A fitted model's guesses for known or invented materials:

Formula & Symmetry & Case & Method & Remark & Result \\
\hline
ZnP$_{2}$(001)/Ba$_{3}$In$_{2}$O$_{6}$(001) interface & - & - & ML-r2SCAN+rVV10 with HSE06 band edges & - & band offset VBM(ZnP$_{2}$) − VBM(Ba$_{3}$In$_{2}$O$_{6}$) 1.33 eV \\
trigonal NiAg$_{2}$SnS$_{4}$ & P3$_{1}$21, trigonal & - & ML-r2SCAN+rVV10 & - & G-modulus 17.8 GPa \\
LaRh$_{2}$(100) on Ti$_{5}$Si$_{3}$(0001) & - & - & ML-r2SCAN+rVV10 & this method failed a lab check & W$_{sep}$ 4.31 J/m² \\
amorphous Cr60Ge22Mg18 oxide & - & - & ML-r2SCAN+rVV10 & a learned potential made the glass & formation energy E$_{f}$ -2.19 eV per atom \\
NbAs(001)/LaCuOS(001) Schottky contact, coincidence cell 2 & - & - & ML-r2SCAN+rVV10 with HSE06 band edges & this method failed a lab check & electron injection barrier 1.37 eV \\
monoclinic ErZn$_{11}$Al & C2/m, monoclinic & - & ML-DFT-r2SCAN & - & G-modulus 61 GPa \\
amorphous Sb58La35Ca7 oxynitride with 32% N & - & - & ML-r2SCAN+rVV10 & a learned potential made the glass & mass density (ρ) 5.82 g/cm³ \\
monoclinic Si$_{3}$N$_{2}$P & C2/m, monoclinic & (20$\bar{1}$) slab & ML-r2SCAN+rVV10 & - & ionization potential (IP) 5.62 eV \\
crystalline AlCr gate on SiO$_{2}$ & - & - & ML-DFT-r2SCAN & a learned potential made the glass & work of separation with slabs frozen at the interface geometry 1.10 J/m² \\
monoclinic Rh$_{4}$In$_{5}$Ge & C2/m, monoclinic & - & ML-DFT-r2SCAN & - & plasma frequency 4.31 eV \\
monoclinic Ag$_{2}$ZnSiS$_{4}$ & Pc, monoclinic & - & ML-DFT-r2SCAN & without LO-TO splitting & highest optical phonon frequency at Γ 507 cm⁻¹ \\
CaAl2O4 & Pnma & - & ML-HSEsol & - & estimated energy gap 6.80 eV \\
PbHf(AsO4)2 & C2/m & (101) surface, from the bulk band edges & ML-DFT-HSE06 & - & ionization potential (IP) 8.38 eV \\
1L-InSe in contact with Ru(11$\bar{2}$0) & - & - & ML-r2SCAN+rVV10 with HSE06 band edges & this method failed a lab check & electron injection barrier 1.03 eV \\
rhombohedral Mg$_{4}$MnNb$_{3}$N$_{8}$ & R$\bar{3}$m, rhombohedral & - & ML-DFT-r2SCAN & - & plasma frequency 3.50 eV \\
HoTiCu & P4/nmm & (001) surface & ML-DFT-r2SCAN & - & ΔE_S* (r2SCAN) -3.83 eV \\
Nb3Co3PdRu2Rh3 & P63mc & - & ML-DFT-r2SCAN & - & plasma frequency 2.63 eV \\
Sr3Ca2O5 & R3m & - & ML-DFT-r2SCAN & - & static ε$_{r}$ 16.7 \\
cubic Sc$_{4}$HgGe$_{3}$Cl$_{4}$ & Fm$\bar{3}$m, cubic & - & ML-r2SCAN+rVV10 & - & estimated energy gap 0.00 eV \\
rhombohedral MgInAsSe & R3m, rhombohedral & (0001) slab, from the bulk band edges & ML-r2SCAN+rVV10 & - & ionization potential (IP) 5.36 eV \\
rhombohedral LaSc$_{2}$Al$_{2}$Sn$_{2}$Rh$_{3}$ & R3m, rhombohedral & Rh–Sc antisite pair, charge: 0 & ML-DFT-r2SCAN & - & close anti-site pair energy 2.53 eV \\
CoSn2NbO6 & R3 & - & ML-DFT-r2SCAN & - & ΔH$_{f}$ -1.88 eV per atom \\
non-crystalline Si$_{0.89}$La$_{0.11}$O$_{1.05}$N$_{0.59}$ & - & - & an ML model of a learned potential & - & mass density (ρ) 3.10 g/cm³ \\
Ca2Pt2Ag & C2/c & (101) surface & ML-RPBE & - & hydrogen adsorption energy calculated with the RPBE functional -0.44 eV \\